Properties predicted by machine learning (not first-principles results).

Calculations on C13H17BrO2S in No. 2 with ML-r2SCAN+rVV10 yield a hole effective mass mh* of 9.9 m₀.

With ML-r2SCAN, we obtain for KC3O4N3 in P21/m a hole effective mass mh* of 2.99 m₀.